Provenance: each value below was estimated by a machine-learned model emulating the named method, and none was calculated or measured. Some random noise has been added.

Surrogate r2SCAN+rVV10 relaxed film-substrate work of separation for an interface holding Cl impurities at 1.1e15 cm⁻² between TiN (001) and La-ended La₂SiO₅ (010) (X1 oxyorthosilicate type) (remark: this method failed a lab check: a work of adhesion's change between two substrates): 1.2 J/m².
In this work, the pair binding energy for neutral defects (positive if bound) for the O_Ge-Hf_i associate in Ge at the surrogate HSE06 level is about 3.17 eV.
The surrogate HSE06 prediction for the pairing energy (neutral defects, energy released on pairing) of a nearest-neighbor Bi_As–Mo_i pair in cubic boron arsenide (F-43m) is about 0.3 eV.
In the surrogate HSE06 description of a pair made of a Sc interstitial and a Si atom occupying an O lattice site in monoclinic Ga2O3, the Eb for neutral pair from neutral constituents (positive means attraction) is about 0.1 eV.
Applied to a substitutional Be atom at the Si (110) face beneath a layer of Mo₃Ga (remark: an idealized interface), surrogate r2SCAN gives the interfacial segregation energy as -2.50 eV.
Density functional theory with surrogate HSE06 puts the binding energy (positive if they attract) (between neutral defects) for O on C's site next to interstitial H in 3C-SiC (F-43m) at about 2.2 eV.
What does surrogate HSE06 give for the binding energy E_b (neutral pair from neutral constituents, positive means attraction) of a defect pair of a Ba dopant on a Ge site and a Ni dopant on a Ge site in zinc-blende Si0.5Ge0.5 (modeled as an ordered alloy)? 1.20 eV.
Property: pair binding energy (energy cost of separating the pair) for neutral pair from neutral constituents; system: a defect pair of Zr at the Ge position and vanadium at the Si position in zinc-blende Si0.5Ge0.5 (ordered alloy structure); surrogate HSE06 value: about 2.5 eV.
The value we adopt for the surrogate HSE06 pairing energy for neutral defects (energy released on pairing) of a manganese interstitial defect adjacent to a tungsten substitutional in diamond-cubic Ge (Fd3̄m) is about 2.7 eV.
Using surrogate r2SCAN+rVV10, we find that the relaxed interfacial work of separation for Pb (001) on NiSi (011) (MnP type) with 1.1e15 atoms/cm² of Mn where the two meet (remark: this method has passed no lab check, and failed one on pairs that react) is 1.97 J/m².
